Surrogate-model predictions

estimated r2SCAN+rVV10 predicts that Ru (0001) covered by NiSb (10-10) has a work of separation W_sep of 2.44 J/m2. estimated r2SCAN+rVV10 gives NbB2 (0001) covered by W2C (010) a work of separation W_sep of 5.55 J/m2. estimated r2SCAN+rVV10 predicts that Nb3Si2 (100) covered by CoSi (100) has a work of separation W_sep of 3.7 J/m2. estimated r2SCAN+rVV10 gives NbC (100) covered by Y2C (0001) a work of separation W_sep of 2.68 J/m2.